ML-r²SCAN gives the Hf₃TaTi₂ (001) surface (space group Immm, orthorhombic) a surface energy of 1.95 J/m2. ML-r²SCAN+rVV10 predicts that the Bi₁₂Nd₁₀Li₁₄O₂₅ (100) surface (space group Cmce, orthorhombic) has a surface energy of 0.71 J/m2. ML-r²SCAN gives the GeW₂O₈ (100) surface (space group C2, monoclinic) a surface energy of 0.61 J/m2. ML-r²SCAN gives the (101) face of SiTe₂ (silicon ditelluride) (space group I4̄2d, tetragonal) a surface energy of 0.40 J/m2. ML-GGA-PBEsol gives the Au₆Pd₁₂Ti₃Mg₂Y (001) surface (space group P2/m, monoclinic) a surface energy of 1.16 J/m2. ML-r²SCAN+rVV10 predicts that the V₂TiCN₂ (101̄2) surface (space group P6₃/mmc, hexagonal) has a surface energy of 2.72 J/m2. ML-r²SCAN gives the (11-1) surface of Sr2GaSiN (space group P21/m) a surface energy of 0.72 J/m2. ML-r²SCAN gives the VNbCrO₆ (210) surface (space group P4₂nm, tetragonal) a surface energy of 1.11 J/m2. ML-r²SCAN+rVV10 predicts that the Sn₂Ag₄Zr₃ (001) surface (space group Cccm, orthorhombic) has a surface energy of 1.52 J/m2. ML-r²SCAN gives the AlAu₃Pd (010) surface (space group Cmcm, orthorhombic) a surface energy of 1.02 J/m2. ML-r²SCAN gives the Hf₅La₄Si₄O₂₂ (201) surface (space group C2/m, monoclinic) a surface energy of 1.16 J/m2. ML-r²SCAN+rVV10 predicts that the KCl₅ (111) surface (space group P1̄, triclinic) has a surface energy of 0.17 J/m2. ML-r²SCAN predicts that the GaSm₂Si₃ (001) surface (space group Imm2, orthorhombic) has a surface energy of 0.95 J/m2. ML-r²SCAN predicts that the Be₃ZnTe₄ (112̄3) surface (space group R3m, rhombohedral) has a surface energy of 0.50 J/m2. ML-r²SCAN predicts that the (100) surface of Ag8Zn16Ga7AsS32 (space group Cm) has a surface energy of 0.49 J/m2. ML-r²SCAN gives the (0001) surface of RaTiTeO6 (space group P-31c) a surface energy of 0.75 J/m2. ML-r²SCAN predicts that the Al₅Te₆ (0001) surface (space group R3̄m, rhombohedral) has a surface energy of 0.04 J/m2. ML-r²SCAN+rVV10 gives the Co₃W₅ (011) surface (space group Pmm2, orthorhombic) a surface energy of 3.50 J/m2. ML-r²SCAN predicts that the Al₂CaSe₄ (011) surface (space group Cccm, orthorhombic) has a surface energy of 0.27 J/m2. ML-r²SCAN gives the Pd₁₂CoFe₃ (111) surface (space group P4/mmm, tetragonal) a surface energy of 1.80 J/m2. ML-r²SCAN predicts that the Al₄LiFrSb₂Te₄ (201̄) surface (space group C2, monoclinic) has a surface energy of 0.38 J/m2. ML-r²SCAN predicts that the MgLi₂Br₄ (010) surface (space group Cmmm, orthorhombic) has a surface energy of 0.15 J/m2. ML-r²SCAN gives the Be₃Re (100) surface (space group Pm3̄m, cubic) a surface energy of 2.45 J/m2. ML-r²SCAN gives the Sn₆Hf₁₀YSe (0001) surface (space group P6₃/mcm, hexagonal) a surface energy of 1.49 J/m2.